Estimated by a model fitted to DFT

{"compound": "CoAl(110) on ThO2(111) (fluorite structure)", "method": "ML-estimated r²SCAN+rVV10", "remark": "this method failed a lab check: a work of adhesion's change between two substrates", "separation work [J m-2]": 1.1}
{"compound": "SrMnO3(100) [Pm-3m] deposited on ZnAl2Se4(100) [I-4]", "method": "ML-estimated r²SCAN+rVV10", "ideal work of separation (W_sep) [J m-2]": 0.7}
{"compound": "CuAl2(110) [I4/mcm] deposited on AuZn(110) [Pm-3m]", "method": "ML-estimated r²SCAN+rVV10", "ideal work of separation (W_sep) [J m-2]": 2.3}
{"compound": "Ca3BN3(110) [P4/mmm] deposited on CaMoO4(001) [I41/a]", "method": "ML-estimated r²SCAN+rVV10", "ideal work of separation (W_sep) [J m-2]": 1}
{"compound": "Fe3Al2Si3(001) [P-1] deposited on KBr(100) [Fm-3m]", "method": "ML-estimated r²SCAN+rVV10", "ideal work of separation (W_sep) [J m-2]": 0.5}
{"compound": "TaB2(0001) [P6/mmm] deposited on Ag3Sn(100) [Pmmn]", "method": "ML-estimated r²SCAN+rVV10", "ideal work of separation (W_sep) [J m-2]": 3.5}
{"compound": "P63/mmc InGaO3(0001) on Fddd BaAu2P4(011)", "method": "ML-estimated r²SCAN+rVV10", "ideal work of separation (W_sep) [J m-2]": 1.3}
{"compound": "interface between Sn(100) and Al2O3(01−12) (corundum type)", "method": "ML-estimated r²SCAN+rVV10", "remark": "this method failed a lab check: a work of adhesion's change between two substrates", "separation work [J m-2]": 0.5}